Estimates from a network trained on simulations for known or invented materials (not first-principles results).

Calculations on NbP(001) (I4_1md)/Fe2B(101) (I4/mcm) with ML-r²SCAN+rVV10 (remark: this method failed a lab check) yield a work of separation of 4.36 J/m².
With ML-r²SCAN+rVV10, we obtain for CsH(100) (Fm-3m)/LiNbO2(0001) (P6_3/mmc) (remark: this method failed a lab check) a work of separation of 1.03 J/m².
With ML-r²SCAN+rVV10, we obtain for Na2PtO2(001) (Immm)/MgTiO3(01-12) (R-3) (remark: this method failed a lab check) a work of separation of 1.28 J/m².
Calculations on PtSi(101) (Pnma)/SrHBr(001) (P4/nmm) with ML-r²SCAN+rVV10 (remark: this method failed a lab check) yield a work of separation of 0.33 J/m².
Calculations on Pnma Rb2ZnCl4(010) on R-3m RbLuO2(0001) with ML-r²SCAN+rVV10 (remark: this method failed a lab check) yield a work of separation of 0.21 J/m².
With ML-r²SCAN+rVV10, we obtain for P63/mmc InSe(0001) on R-3 MgTiO3(0001) (remark: this method failed a lab check) a work of separation of 0.36 J/m².
With ML-r²SCAN+rVV10, we obtain for PdCoO2(0001) (R-3m)/SrCl2(010) (Pnnm) (remark: this method failed a lab check) a work of separation of 1.14 J/m².
Calculations on CuBr(100) (F-43m)/AgSbF6(100) (Ia-3) with ML-r²SCAN+rVV10 (remark: this method failed a lab check) yield a work of separation of 0.42 J/m².